Machine-learning estimates, not calculations

Zr(0001) on a LiF(110) (rock salt structure) substrate / surrogate r2SCAN+rVV10 (remark: this method failed a lab check: a work of adhesion's change between two substrates) / work of separation: 0.8 J/m²
YP(100) [Fm$\bar{3}$m]/PdCu$_3$(100) [Pm$\bar{3}$m] junction / surrogate r2SCAN+rVV10 / work of separation: 2.22 J/m²
NdS(100) [Fm$\bar{3}$m]/TiN(100) [Fm$\bar{3}$m] junction / surrogate r2SCAN+rVV10 / work of separation: 0.98 J/m²
FeSn(20$\bar{2}$1) [P6/mmm]/HfZrO$_4$(101) [P$\bar{1}$] [baddeleyite (-101)] junction / surrogate r2SCAN+rVV10 (remark: this method failed a lab check: work of separation) / work of separation: 0.94 J/m²
Ta(110) [Im$\bar{3}$m]/Sb(01$\bar{1}$5) [R$\bar{3}$m] junction / surrogate r2SCAN+rVV10 / work of separation: 2.63 J/m²
Fm-3m ScS(100) on Fm-3m LiH(100) / surrogate r2SCAN+rVV10 (remark: this method failed a lab check: work of separation) / work of separation: 0.28 J/m²
Co$_2$MnSi(110) [Fm$\bar{3}$m]/ScB$_2$(10$\bar{1}$1) [P6/mmm] junction / surrogate r2SCAN+rVV10 / work of separation: 3.39 J/m²
W(100) [Im$\bar{3}$m]/CaMg$_2$Sb$_2$(0001) [P$\bar{3}$m1] junction / surrogate r2SCAN+rVV10 (remark: this method failed a lab check: work of separation) / work of separation: 2.43 J/m²
Ru(10$\bar{1}$0) [P6$_3$/mmc]/RbPrSe$_2$(10$\bar{1}$4) [R$\bar{3}$m] junction / surrogate r2SCAN+rVV10 (remark: this method failed a lab check: work of separation) / work of separation: 1.8 J/m²
SiO$_2$(01$\bar{1}$1) [P3$_2$21]/GeO$_2$(01$\bar{1}$1) [P3$_1$21] junction / surrogate r2SCAN+rVV10 / work of separation: 2.82 J/m²
Ag$_3$Sn(100) [Pmmn]/ThRh$_3$(111) [Pm$\bar{3}$m] junction / surrogate r2SCAN+rVV10 / work of separation: 2.88 J/m²
TaO$_2$(100) [P4$_2$/mnm]/PrPt$_2$(111) [Fd$\bar{3}$m] junction / surrogate r2SCAN+rVV10 / work of separation: 2.4 J/m²
YGe$_3$(010) [Cmcm]/Pb(100) [Fm$\bar{3}$m] junction / surrogate r2SCAN+rVV10 / work of separation: 1.49 J/m²
Zr$_5$Si$_3$(10$\bar{1}$0) [P6$_3$/mcm]/CoPt(100) [P4/mmm] junction / surrogate r2SCAN+rVV10 / work of separation: 4.67 J/m²
Na(110) on Ga-ended Ti2GaC(0001) (211 MAX structure) / surrogate r2SCAN+rVV10 (remark: this method has passed no lab check, and failed one on pairs that react) / work of separation: 1.26 J/m²
Pm-3m MgPd(100) on P63/mmc Ho(10-10) / surrogate r2SCAN+rVV10 / work of separation: 3.4 J/m²
CuPd(110) on HfO2(210) (polar orthorhombic hafnia structure) / surrogate r2SCAN+rVV10 (remark: this method failed a lab check: a work of adhesion's change between two substrates) / work of separation: 1.34 J/m²
CuZn(110) on ZrO2(101) (tetragonal zirconia structure) / surrogate r2SCAN+rVV10 (remark: this method failed a lab check: a work of adhesion's change between two substrates) / work of separation: 0.73 J/m²
ZnV$_2$O$_6$(201) [C2/m]/YOF(0001) [R$\bar{3}$m] junction / surrogate r2SCAN+rVV10 / work of separation: 0.61 J/m²
I4/mmm WSi2(101) on P4/nmm ZrSiSe(001) / surrogate r2SCAN+rVV10 / work of separation: 0.48 J/m²
TaMoN(001) [P4/nmm]/Pd$_4$Se(110) [P$\bar{4}$2$_1$c] junction / surrogate r2SCAN+rVV10 / work of separation: 2.37 J/m²
W$_2$C(010) [Pbcn]/HoRh(110) [Pm$\bar{3}$m] junction / surrogate r2SCAN+rVV10 / work of separation: 3.84 J/m²
YNi$_2$(110) [Fd$\bar{3}$m]/Nb$_2$Se(001) [C2/m] junction / surrogate r2SCAN+rVV10 / work of separation: 2.48 J/m²
Ru$_5$Si$_3$(010) [Pbam]/Ta$_3$N$_5$(001) [Cmcm] junction / surrogate r2SCAN+rVV10 (remark: this method failed a lab check: work of separation) / work of separation: 2.71 J/m²
NbN(100) [Fm$\bar{3}$m]/PbSe(100) [Fm$\bar{3}$m] junction / surrogate r2SCAN+rVV10 (remark: this method failed a lab check: work of separation) / work of separation: 1.12 J/m²
YGe$_3$(010) [Cmcm]/Cu$_2$ZnSnS$_4$(100) [I$\bar{4}$] junction / surrogate r2SCAN+rVV10 (remark: this method failed a lab check: work of separation) / work of separation: 2.28 J/m²
P63/mcm Ta5N6(0001) on Pm-3m LaPd3(111) / surrogate r2SCAN+rVV10 / work of separation: 2.62 J/m²
ScPt(110) [Pm$\bar{3}$m]/KTbS$_2$(10$\bar{1}$4) [R$\bar{3}$m] junction / surrogate r2SCAN+rVV10 (remark: this method failed a lab check: work of separation) / work of separation: 1.17 J/m²
Pt$_3$Sn(111) on a Mo$_2$N(101) (anti-anatase structure) substrate / surrogate r2SCAN+rVV10 (remark: this method has passed no lab check, and failed one on pairs that react) / work of separation: 3.12 J/m²
tetragonal Cu2ZnGeS4(001)/TiO2(112) [I41/amd] / surrogate r2SCAN+rVV10 / work of separation: 0.49 J/m²
Cu(100) [Fm$\bar{3}$m]/Ir$_3$Si$_4$(100) [Pnma] junction / surrogate r2SCAN+rVV10 / work of separation: 3.09 J/m²
GeO$_2$(100) [P4$_2$/mnm]/CsGeI$_3$(11$\bar{2}$0) [R3m] junction / surrogate r2SCAN+rVV10 / work of separation: 0.3 J/m²